Surrogate-model predictions

A nearest-neighbor pair of Pd replacing a Si atom and a Bi_Si substitution in diamond cubic Si (space group Fd-3m) was studied in surrogate HSE06, where its neutral-state association energy equals 0.82 eV. An extra Mn atom between lattice sites adjacent to one La atom in place of a host Zr atom in monoclinic ZrO2 was studied in ML-HSE06, where its stabilization energy of the pair in La_Zr(-1) + Mn_i(+3) → La_Zr–Mn_i(+2) equals 0.93 eV. The Al_Zr substitutional defect as a nearest neighbour of one K atom in place of a host Hf atom in HfZrO4 (space group Pc) (an ordered alloy) was studied in ML-estimated HSE06, where its binding energy, neutral complex from neutral partners equals 1.78 eV. One Mg atom in place of a host Ga atom in the first coordination shell of the Si-on-O substitution in monoclinic Ga2O3 was studied in surrogate HSE06, where its binding energy (Fermi level at mid-gap) equals 1.7 eV. Within ML-HSE06, a Hf_O substitution paired with a Te_O substitution in o-HfO2 (space group Pca21) is found to have a neutral-state association energy of 1.23 eV. An extra H atom between lattice sites with Cu on the Y sublattice as its nearest neighbour in bixbyite Y2O3 was studied in estimated HSE06, where its energy lowering upon pairing, Cu_Y(0) + H_i(+1) → Cu_Y–H_i(+1) equals 0.82 eV. Within surrogate HSE06, a nearest-neighbor pair of a Na interstitial and a Be atom at an interstitial site in zinc-blende InP (space group F-43m) is found to have a binding energy (positive if they attract) (between neutral defects) of 0.25 eV. Within surrogate HSE06, a complex of K substituting for Al and a Li interstitial in corundum (Al2O3) is found to have an energy released by the reaction K_Al(+2) + Li_i(+1) → K_Al–Li_i(+3) of -0.15 eV. A complex of Li in place of one Si atom and W substituting for Si in zinc-blende SiGe (space group F-43m) (an ordered alloy) was studied in ML-estimated HSE06, where its defect-pair binding energy for Li_Si(-2) + W_Si(+1) → Li_Si–W_Si(-1) equals 1.32 eV. Within ML-estimated HSE06, the first-neighbour pair formed by Ge occupying one Si site and the Te-on-O substitution in zircon, ZrSiO4 is found to have a neutral binding energy of 0.37 eV. The Hf_B-I_N complex in h-BN was studied in ML-HSE06, where its binding energy (positive if they attract) (Hf_B(+1) + I_N(0) → Hf_B–I_N(+1)) equals 2.36 eV. Within ML-predicted HSE06, C substituting for Ga next to an extra, interstitial Li atom in wurtzite GaN (space group P63mc) is found to have a fixed-charge binding energy for C_Ga(+1) + Li_i(+1) + e⁻ → C_Ga–Li_i(+1) of 0.66 eV. Within ML-estimated HSE06, the Na_Zn-Sr_Zn complex in wurtzite ZnO (space group P63mc) is found to have a binding energy (positive if they attract) (Na_Zn(-1) + Sr_Zn(0) + h⁺ → Na_Zn–Sr_Zn(0)) of 0.16 eV. Be on Si's site next to interstitial Co in 3C-SiC was studied in ML-predicted HSE06, where its reaction energy gain for Be_Si(-1) + Co_i(+1) → Be_Si–Co_i(0) equals 2.46 eV. Within surrogate HSE06, Be on Hf's site next to interstitial Na in hafnon, HfSiO4 is found to have a neutral binding energy of 7.32 eV. S on O's site next to interstitial H in anatase (TiO2) was studied in ML-HSE06, where its complex binding energy for total charge +3 equals 0.05 eV. Within estimated HSE06, the Al_Ga-S_O complex in crystalline InGaZnO4, with Ga and Zn ordered in rows is found to have a binding energy (attraction positive) for Al_Ga(0) + S_O(+4) → Al_Ga–S_O(+4) of 0.13 eV. Within ML-estimated HSE06, the C_As substitutional defect paired with a single Zr atom replacing B at nearest-neighbour distance in cubic BAs (space group F-43m) is found to have an equilibrium binding energy at mid-gap of 1.2 eV. Within surrogate HSE06, Fe occupying one Al site adjacent to the Hf-on-Al substitution in wurtzite AlN is found to have a binding energy of the complex formed via Fe_Al(-1) + Hf_Al(+1) → Fe_Al–Hf_Al(0) of 0.87 eV. S on the O sublattice in the first coordination shell of Hf on the Sr sublattice in antiferrodistortive SrTiO3 was studied in estimated HSE06, where its energy released by the reaction Hf_Sr(+2) + S_O(+2) → Hf_Sr–S_O(+4) equals 0.25 eV. The nearest-neighbour pair of W occupying one In site and a vacant O site in bixbyite In2O3 was studied in estimated HSE06, where its binding energy of the pair in charge state +3 equals -0.16 eV. P on Si's site next to Sn on Si's site in Si2N2O (space group Cmc21) was studied in estimated HSE06, where its binding energy of the -1 complex equals 1.39 eV.